formula  method  remark  work of separation (WoS) [J/m^2]
TiAl(101)/HfSi2(111) interface  ML-r²SCAN+rVV10  this method failed a lab check  3.01